Cu16Mo7WS32 (P1)
functional: ML-r2SCAN+rVV10
incompressibility: 32 GPa

La4 N1 Sn2 (102) surface (I4/mmm)
functional: ML-RPBE
O adsorption energy (RPBE): -2.8 eV

monolayer arsenene on Au(100)
functional: ML-r2SCAN+rVV10 with HSE06 band edges
remark: this method failed a lab check
electron Schottky barrier: 0.7 eV

nickel (111) on strontium fluoride (111)
functional: ML-r2SCAN+rVV10 with HSE06 band edges
electron Schottky barrier: 3.5 eV

Cu2 S2 Se2 Sn1 Zn1 (Cm), Li_Zn
functional: ML-HSE06
remark: further charges may be stable
trap level E_t − E_v (-/0): 0.1 eV

glassy Zr26Y41Cu33
functional: ML-r²SCAN
remark: a learned potential made the glass
mass per unit volume: 5.9 g/cm^3

La3Y3Cu3Sb2As4 (P-3m1)
functional: ML-r2SCAN+rVV10
Drude plasma frequency: 2.4 eV

Bi6 O12 Pt1 (R-3)
functional: ML-HSE06
predicted bandgap: 0.0 eV

MnCo5Nb6 (Cmmm)
functional: ML-r²SCAN
incompressibility: 197 GPa

NaTi3(HSbO4)2(SbO4) (C2/c)
functional: ML-r2SCAN+U
m_h*: 4 mₑ

76Ta2O5-24La2O3 glass (mol%)
functional: ML-r2SCAN with HSE06's shift
remark: a learned potential made the glass; this method failed a lab check
predicted band gap energy by the Tauc method: 4.8 eV

amorphous Ta68Ge32 oxide
functional: ML-r2SCAN+rVV10
remark: a learned potential made the glass
Young's modulus: 81 GPa